ML estimates:

Q: What does ML-DFT-r2SCAN give for BaCu2Se2 (space group I4/mmm) (at 300 K)?
A: The lattice thermal conductivity including grain-boundary scattering (100 nm grains) is 0.86 W/m·K.